Estimates for ideal, clean interfaces

[ML-estimated r2SCAN+rVV10] cubic ThN(100) deposited on orthorhombic TiGe2(010): interfacial work of separation = 1.83 J m⁻²
[ML-estimated r2SCAN+rVV10] orthorhombic TiSi(110) deposited on tetragonal Cr5B3(001): interfacial work of separation = 4.67 J m⁻²
[ML-estimated r2SCAN+rVV10] cubic TiW(111) [bcc (111)] deposited on fluorite-type PrH2(110): interfacial work of separation = 2.47 J m⁻²
[ML-estimated r2SCAN+rVV10] cubic Ir(100) deposited on tetragonal AgTaF6(110) (remark: this method failed a lab check: work of separation): interfacial work of separation = 1.1 J m⁻²
[ML-estimated r2SCAN+rVV10] orthorhombic LaYO3(100) deposited on orthorhombic SiSe2(010): interfacial work of separation = 0.37 J m⁻²
[ML-estimated r2SCAN+rVV10] cubic TaC(100) deposited on tetragonal Sr4As2O(001) (remark: this method failed a lab check: work of separation): interfacial work of separation = 0.84 J m⁻²
[ML-estimated r2SCAN+rVV10] Fm-3m LaSb(100) on P21/m Ta2Se3(10-1): interfacial work of separation = 0.6 J m⁻²
[ML-estimated r2SCAN+rVV10] C49 ZrSi2(010) deposited on trigonal Te(10-10) (remark: this method failed a lab check: work of separation): interfacial work of separation = 2.34 J m⁻²
[ML-estimated r2SCAN+rVV10] C2/m Ni3Sn4(001) on P21/m HfS3(001) (remark: this method failed a lab check: work of separation): interfacial work of separation = 0.69 J m⁻²
[ML-estimated r2SCAN+rVV10] cubic CoAl(110) deposited on orthorhombic CrB(010): interfacial work of separation = 4.74 J m⁻²
[ML-estimated r2SCAN+rVV10] Im-3m W(100) on R-3m RbDyO2(10-14) (remark: this method failed a lab check: work of separation): interfacial work of separation = 1.71 J m⁻²
[ML-estimated r2SCAN+rVV10] C2/m CoGe(110) on I4/mcm CuAl2(110): interfacial work of separation = 3.31 J m⁻²